A fitted model's guesses for real and hypothetical materials (not first-principles results).

- Li2La4TaVN8 in P21: ML-r2SCAN shear modulus 51 GPa
- cubic Laves phase PrMg2(100)/rhombohedral CaGa2As2(11-20) interface: ML-r2SCAN+rVV10 with HSE06 band edges (remark: this method failed a lab check; 4f levels left out) electron barrier 0.71 eV
- LaAl2InRh2O3 in P4/mmm, (001)-oriented surface: ML-r2SCAN work function 2.91 eV
- monolayer HfS2 on As(01-12): ML-r2SCAN+rVV10 unrelaxed work of separation 0.34 J/m²
- a-La2O3–BaO (52.7 mol% La2O3, 47.3 mol% BaO): ML-r2SCAN with HSE06's shift (remark: a learned potential made the glass; this method failed a lab check) predicted Tauc gap 4.44 eV
- Ag host with Tc solute at T = 650 K: ML-r2SCAN free energy of segregation to grain boundaries -0.03 eV
- Ca3NiGa3Si2 in P-62m, (20-21)-oriented surface: ML-r2SCAN surface energy 0.97 J/m2
- junction between YScO3 and BaSnxTi1−xO3 (x = 0.25) (substrate: PrScO3(001)): an ML model of a dielectric-dependent hybrid+SOC (remark: this method failed a lab check) hole barrier from the first layer into the second 0.02 eV
- Ag6InSb in P-6m2: ML-r2SCAN formation energy 0.01 eV/atom
- InGaSe2 in R3m, (0001)-oriented surface: ML-r2SCAN+rVV10 ionization potential 5.70 eV
- a-GeO2–ZnO (69 mol% GeO2, 31 mol% ZnO): ML-r2SCAN+rVV10 (remark: a learned potential made the glass) Young's modulus 64 GPa
- TmRuB2 in Pnma, (112)-oriented surface: ML-r2SCAN+rVV10 work function 4.10 eV